Estimated by a model fitted to DFT

Crystal	Method	Remark	Work of separation [J/m²]
Hf(0001)/TaB(101) interface	estimated r2SCAN+rVV10	this method has passed no lab check, and failed one on pairs that react	4.3
Pnna BiTaO4(010) on Pca21 ZrO2(210)	estimated r2SCAN+rVV10	-	1.1
Ti$_{2}$O$_{3}$(0001) on FeNi(101)	estimated r2SCAN+rVV10	-	2.3
NdGa$_{2}$(0001) on MgS(100)	estimated r2SCAN+rVV10	this method failed a lab check: work of separation	1.1
Fe(111) on Al$_{4}$C$_{3}$(0001)	estimated r2SCAN+rVV10	this method failed a lab check: work of separation	1.7
hexagonal MoTe$_{2}$(0001) on K$_{2}$UO$_{4}$(001)	estimated r2SCAN+rVV10	-	0.3
Fe$_{3}$Al(100) on Ba$_{2}$ZnO$_{3}$(001)	estimated r2SCAN+rVV10	this method failed a lab check: work of separation	1.2
KTbS$_{2}$(10$\bar{1}$4) on BaHfN$_{2}$(001)	estimated r2SCAN+rVV10	-	1.1
tetragonal YSi$_{2}$(001) on Cs$_{2}$TeBr$_{6}$(100)	estimated r2SCAN+rVV10	this method failed a lab check: work of separation	0.2
Gd$_{2}$BiO$_{2}$(101) on Ti$_{2}$AlN(0001)	estimated r2SCAN+rVV10	-	2.8
Fm-3m KCl(110) on Fd-3m MgRh2O4(110)	estimated r2SCAN+rVV10	-	1
RuO$_{2}$(110) on Sr(0001)	estimated r2SCAN+rVV10	-	3.4
Pt(111)/WSi$_{2}$(001) interface	estimated r2SCAN+rVV10	this method has passed no lab check, and failed one on pairs that react	4.9
AuSn$_{4}$(010) on V$_{5}$Si$_{3}$(100)	estimated r2SCAN+rVV10	-	2.8
tetragonal BaTiO$_{3}$(110) on Ca$_{3}$WO$_{6}$(10$\bar{1}$)	estimated r2SCAN+rVV10	-	2.3
P-6m2 MoC(11-20) on Pm-3m TbZn(110)	estimated r2SCAN+rVV10	-	3.5
Cu$_{3}$Al(100) on SmSI(0001)	estimated r2SCAN+rVV10	this method failed a lab check: work of separation	0.4
TiSe(10$\bar{1}$0) on CuCl(110)	estimated r2SCAN+rVV10	this method failed a lab check: work of separation	0.2
Re(0001) on Al-ended Ti3AlC2(0001) (312 MAX structure)	estimated r2SCAN+rVV10	this method has passed no lab check, and failed one on pairs that react	4.2
BaNb$_{7}$O$_{9}$(001) on TiNiSn(100)	estimated r2SCAN+rVV10	this method failed a lab check: work of separation	1.5
Im-3m W(110) on P-421m AgYTe2(100)	estimated r2SCAN+rVV10	this method failed a lab check: work of separation	2
YPt$_{2}$(100) on HoAs(100)	estimated r2SCAN+rVV10	-	2
rock-salt NbN(100) on BaTe$_{2}$(101)	estimated r2SCAN+rVV10	this method failed a lab check: work of separation	1
AgScO$_{2}$(0001) on cubic ZnS(100)	estimated r2SCAN+rVV10	-	2
PmPo(100) on LaTe(100)	estimated r2SCAN+rVV10	-	1.3
LaCuO$_{3}$(01$\bar{1}$2) on NdPt$_{2}$(100)	estimated r2SCAN+rVV10	-	5.6
Fm-3m Pd(100) on Cmcm ScGe2(021)	estimated r2SCAN+rVV10	-	3.8
FePt(101) on IrSi(011)	estimated r2SCAN+rVV10	-	3.1
HfN(100) on CuSe$_{2}$(101)	estimated r2SCAN+rVV10	-	2.5
R-3c LaCuO3(10-14) on P-43m Cu3NbSe4(110)	estimated r2SCAN+rVV10	this method failed a lab check: work of separation	0.9
YGa$_{2}$(11$\bar{2}$0) on t-ZrO$_{2}$(101)	estimated r2SCAN+rVV10	this method failed a lab check: work of separation	1.3
Nb(110) on CsS(011)	estimated r2SCAN+rVV10	this method failed a lab check: work of separation	1.8